To the reader: each result here is what a machine-learned model estimates the named functional would give, not a calculation or measurement. Some random noise has been added.

With exchange and correlation described by surrogate r2SCAN, the dopant segregation energy (positive if the dopant prefers the semiconductor interior to every interface site) for an interstitial ruthenium atom in the interfacial region of YGa2/Si(111) (remark: an idealized interface) is -1.9 eV.
System: a single nickel interstitial at the interface of WGe2 on Si(100) (remark: an idealized interface); functional: surrogate r2SCAN; best-site segregation energy (interface minus semiconductor interior): about -1.2 eV.
The value we adopt for the surrogate r2SCAN interface segregation energy (lowest-energy interface site minus semiconductor bulk site) of substitutional carbon where HfGe (FeB type) meets Si(111) (remark: an idealized interface) is about -2.0 eV.
Based on surrogate r2SCAN, the segregation energy (final minus initial energy as the dopant leaves the semiconductor interior for the best interface site) for one sodium atom in an interstitial position sitting between the Mo film and the Si(111) surface (remark: an idealized interface) is estimated at -0.58 eV.
Applied to boron on the Si sublattice at an interface site in the Mo3Ge/SiGe(110) stack (remark: an idealized interface), surrogate r2SCAN gives the segregation energy (dopant energy at the best interface site minus that inside the semiconductor) as -1.2 eV.
Going by surrogate r2SCAN, the segregation energy per dopant atom for the PtSi (MnP type)/SiGe(110) heterointerface hosting manganese at an interstitial site (remark: an idealized interface) should be -1.65 eV.
Evaluating the segregation energy (best interface site versus semiconductor bulk, negative values favour pile-up) for an extra hafnium atom between lattice sites at the Ta0.8Zr0.2O2.4/SiGe3(001) interface (remark: an idealized interface; a learned potential made the glass) with surrogate r2SCAN gives -6.8 eV.
Surrogate r2SCAN | a substitutional boron atom at the boundary between Ge(111) and a film of Sc (remark: an idealized interface) | segregation energy per dopant atom | -0.3 eV
The predicted interfacial segregation energy for the PtSn (relaxed from COD 1539840)/Si(111) heterointerface hosting one aluminum atom in place of a host Si atom (remark: an idealized interface), using surrogate r2SCAN, is about -1.12 eV.
Q: What is the surrogate r2SCAN interfacial segregation energy (energy at the preferred interface site, taking the semiconductor interior as zero) for substitutional carbon where Sc0.9Al0.1O1.5 meets Si(100) (remark: an idealized interface; a learned potential made the glass)? A: -1.6 eV.
Evaluating the segregation energy for substitutional aluminum on the Ge site at the interface of Ge(111) with an overlayer of Yb (fcc) (remark: an idealized interface) with surrogate r2SCAN gives -0.6 eV.
For the minimum segregation energy (interface minus semiconductor interior, at the most favourable site) for the Sc5Si3/SiGe(100) heterointerface hosting gallium substituting for Si (remark: an idealized interface), the surrogate r2SCAN value is -0.6 eV.
Using surrogate r2SCAN, we find that the interfacial segregation energy for the Zn_i defect where Y0.9Hf0.1O1.55 meets SiGe3(001) (remark: an idealized interface; a learned potential made the glass) is -1.86 eV.
We report the surrogate r2SCAN segregation energy per dopant atom for magnesium at a site normally held by Si at the Si(111) face beneath a layer of IrGe (remark: an idealized interface) as -1.95 eV.
For the Al_Si substitutional defect at the buried interface of HfGe (FeB type)-covered Si(100) (remark: an idealized interface), the interfacial segregation energy at the surrogate r2SCAN level of theory is about -1.19 eV.
